crystal & symmetry & case & method & remark & result \\
\hline
Hf$_2$RhN & R$\bar{3}$m, no. 166 & - & ML-r2SCAN & - & modulus of rigidity (G) 77 GPa \\
NaGdTiO$_4$ & P4/nmm, no. 129 & - & ML-r2SCAN+rVV10 & - & average lattice thermal conductivity κ$_L$ at 300 K without isotope scattering (Boltzmann transport equation, r2SCAN) 3.3 W/(m K) \\
VH2 on AlN(0001) & - & - & ML-r2SCAN & - & interfacial energy γ 1.51 J m⁻² \\
Cu$_2$ZnSbSe$_4$ & Pmn2$_1$, no. 31 & neutral Se-site vacancy, Se-rich chemical potentials & ML-r2SCAN+rVV10 & - & defect formation energy 1.37 eV \\
MgSn$_2$Br$_6$ & C2/c, no. 15 & - & ML-HSE06 & - & estimated energy band gap 3.41 eV \\
AlAs$_{1-x}$P$_x$ (x = 0.25)/GaP interface, coherently strained to (110)-oriented GaAs & - & - & ML-HSE06 with spin–orbit coupling & this method failed a lab check & VBM of AlAs$_{0.75}$P$_{0.25}$ relative to GaP -0.33 eV \\
glassy Ga$_{18}$Mg$_{12}$Si$_{21}$S$_{49}$ & - & - & ML-r2SCAN+rVV10 & a learned potential made the glass & density ρ 2.78 g/cm³ \\
CaHfO$_3$/Ba$_{0.5}$Ca$_{0.5}$Hf$_{0.25}$Sn$_{0.75}$O$_3$ interface, coherently strained to (001)-oriented Ba$_{0.5}$Pb$_{0.5}$TiO$_3$ & - & - & an ML model of a dielectric-dependent hybrid with spin–orbit coupling & this method failed a lab check & VBM of CaHfO$_3$ relative to Ba$_{0.5}$Ca$_{0.5}$Hf$_{0.25}$Sn$_{0.75}$O$_3$ 0.39 eV \\
BaAuPuSe$_3$ & Cmcm, no. 63 & - & ML-r2SCAN+rVV10 & - & electron effective mass 7.2 mₑ \\
Fm-3m LaTe(100) on P63/mmc BaAgP(10-10) & - & - & ML-r2SCAN+rVV10 & this method failed a lab check & W$_{sep}$ 0.79 J m⁻² \\
Fm-3m NaI(110) on Cmc21 ZrGeTe4(010) & - & - & ML-r2SCAN+rVV10 & this method failed a lab check & W$_{sep}$ 0.21 J m⁻² \\
LuFeO$_3$ & Pnma, no. 62 & antisite Fe on the Lu sublattice, under the most favorable growth conditions for the defect & ML-r2SCAN with HSE06 band edges & further charges may be stable & defect formation energy E^f for a mid-gap Fermi level 1.19 eV \\